Surrogate-model predictions

Fd-3m MgCu2(110) on I4/mmm NbPd3(001) | surrogate r2SCAN+rVV10 | work per unit area to separate the interface into two free surfaces: 3.62 J/m2
CaPtO$_3$(110) [Cmcm]/PbF$_2$(110) [Fm-3m] | surrogate r2SCAN+rVV10 | work per unit area to separate the interface into two free surfaces: 1.25 J/m2
HoN(100) [Fm-3m]/ZnAs$_2$(100) [P2$_1$/c] | surrogate r2SCAN+rVV10 | work per unit area to separate the interface into two free surfaces: 0.85 J/m2
ZrSiSe(001) [P4/nmm]/MoO$_2$(100) [P4$_2$/mnm] | surrogate r2SCAN+rVV10 | work per unit area to separate the interface into two free surfaces: 0.3 J/m2
Al(100) [Fm-3m]/MgCN$_2$(01-12) [R-3m] | surrogate r2SCAN+rVV10 (remark: this method failed a lab check: work of separation) | work per unit area to separate the interface into two free surfaces: 0.39 J/m2
ZrS(001) [P4/nmm]/YSb(100) [Fm-3m] | surrogate r2SCAN+rVV10 | work per unit area to separate the interface into two free surfaces: 0.51 J/m2
interface between Ru(0001) and Sr-terminated SrVO$_3$(001) | surrogate r2SCAN+rVV10 (remark: this method has passed no lab check, and failed one on pairs that react) | reversible work per unit area to separate the interface into two free surfaces: 1.27 J/m2
interface between Sn(100) and BeAl$_2$O$_4$(101) | surrogate r2SCAN+rVV10 (remark: this method failed a lab check: a work of adhesion's change between two substrates) | reversible work per unit area to separate the interface into two free surfaces: 0.65 J/m2
CuMnAs(001) [P4/nmm]/SrS(100) [Fm-3m] | surrogate r2SCAN+rVV10 (remark: this method failed a lab check: work of separation) | work per unit area to separate the interface into two free surfaces: 0.97 J/m2
C2/m TaAs2(20-1) on Fm-3m Ni(100) | surrogate r2SCAN+rVV10 | work per unit area to separate the interface into two free surfaces: 3.23 J/m2
I4/mmm Hf3Te2(001) on Fm-3m GeTe(100) | surrogate r2SCAN+rVV10 (remark: this method failed a lab check: work of separation) | work per unit area to separate the interface into two free surfaces: 0.3 J/m2
Pm-3n Nb3Pt(110) on Cmcm La3TaO7(100) | surrogate r2SCAN+rVV10 (remark: this method failed a lab check: work of separation) | work per unit area to separate the interface into two free surfaces: 2.5 J/m2